Approximate values from a learned model for known or invented materials (not calculations).

At the ML-r2SCAN+rVV10 with HSE06 band edges level, H_i in NaInBr3 in P-3 (remark: further charges may be stable) shows an acceptor ionization energy (0/-) of 2.33 eV.
At the ML-r2SCAN with HSE06 band edges level, Zn_Cu in Cu2ZnSiO4 in Pc (remark: further charges may be stable) shows an acceptor ionization energy (0/-) of 2.04 eV.
According to ML-HSE06, v_In in AgInSeO in Cc (remark: further charges may be stable) has an acceptor ionization energy (0/-) of 0.48 eV.
According to ML-DD-RSH-CAM, Sb_Te in Na2TeTi2O7 in P-1 (remark: further charges may be stable) has an acceptor ionization energy (0/-) of 2.24 eV.
According to ML-HSE06, v_Cu in Cu2ZnSiTe2S2 in C2 (remark: further charges may be stable) has an acceptor ionization energy (0/-) of 0.06 eV.
At the ML-HSE06 level, v_O in C7H12Cl2O in P-1 (remark: further charges may be stable) shows an acceptor ionization energy (0/-) of 5.18 eV.
According to ML-r2SCAN with HSE06 band edges, Ta_Ti in Lu4Ti3GeO13 in P3_1 (remark: further charges may be stable) has an acceptor ionization energy (0/-) of 3.09 eV.
According to ML-HSE06, C_P in BaSiP2 in R3 (remark: further charges may be stable) has an acceptor ionization energy (0/-) of 0.44 eV.